Output of a DFT surrogate for materials that may not exist (not simulated directly):

| Crystal | Symmetry | Case | Theory | Remark | Result |
|---|---|---|---|---|---|
| AmCsS₂Sn₄Te₄(001) | P2₁, #4 | - | ML-r2SCAN+rVV10 | - | work function 3.61 eV |
| Mg2SnO4 | Cmmm | (010) surface, from the bulk band edges | ML-HSE06 hybrid DFT | - | ionization energy 8.04 eV |
| C₅H₇I₃N₂ | P-1, #2 | - | ML-r2SCAN+rVV10 | - | mean electron effective mass 2.29 m_e |
| Au₉Os₆ScSn₄Y | P3m1, #156 | - | ML-r2SCAN meta-GGA | - | bulk modulus 156 GPa |
| Al₅Ni | I4/mcm, #140 | interchange of one Al atom and one Ni atom, charge: 0 | ML-r2SCAN meta-GGA | - | energy to exchange two nearby atoms 1.83 eV |
| Li₅O₅Ta | C2/c, #15 | - | ML-r2SCAN meta-GGA | - | shear modulus 55 GPa |
| CoNi₂Sc₂ | P4/mbm, #127 | - | ML-r2SCAN, quasi-harmonic to first order | - | mean linear thermal expansion at 300 K by r2SCAN 12.0 10⁻⁶/K |
| C₈H₅Mn₂NO₈ | P-1, #2 | temperature: 300 | ML-r2SCAN meta-GGA | - | mean lattice thermal conductivity with one isotope of each element at 300 K by the Boltzmann equation in r2SCAN 1.88 W/(m K) |
| Y4SiPO2 | P-3m1 | - | ML-r2SCAN+rVV10 | - | plasma frequency 2.93 eV |
| tantalum dioxyfluoride(40-1) | C2/c, #15 | - | an ML model of the study of adsorption in HSE06+D4 (starting from r2SCAN's structures) | - | adsorption energy of H by HSE06+D4 0.55 eV |
| GeHg₂O₄ | P4₃22, #95 | - | ML-HSE06 hybrid DFT | - | formation energy -0.83 eV/atom |
| monoclinic MoTe₂(001) on top of trigonal GaPO₄(10-10) | - | - | ML-r2SCAN+rVV10 with HSE06 band edges | this method failed a lab check | electron barrier 0.83 eV |
| Pt₆TaZn | Fm-3m, #225 | - | ML-r2SCAN meta-GGA | - | phonon-limited resistivity at 300 K 27.4 μΩ cm |
| AtCa₂KO₆(01-12) | R3, #146 | from the bulk band edges | ML-r2SCAN meta-GGA | - | ionization energy 5.15 eV |
| cubic Sc₃InN(111) on top of N₂SSe₂(0001) (R3m) | - | - | ML-r2SCAN+rVV10 with HSE06 band edges | this method failed a lab check | electron barrier 0.61 eV |
| largely disordered TaBe on amorphous HfO2 with 7 O/nm² between them | - | - | ML-r2SCAN meta-GGA | a learned potential made the glass; this method failed a lab check | effective work function 3.86 eV |